langasite-type Sr3Ga3NbSi2O14, substitutional sodium impurity at the strontium site, in the growth that favours it most by ML-r2SCAN with HSE06 band edges (remark: further charges may be stable) => energy of defect formation with the Fermi level at the gap centre 0.6 eV
a-Al2O3–MgO–TiO2 (65.3 mol% Al2O3, 28.1 mol% MgO, 6.6 mol% TiO2) by an ML model of a learned potential => ρ 2.9 g/cm³
a-As18Sb24Se58 (at.%) by an ML model of a learned potential => ρ 4.8 g/cm³
AlGaSb2(110)–Pd5B2 interface by ML-r²SCAN => areal energy density of the interface 0.0 J m-2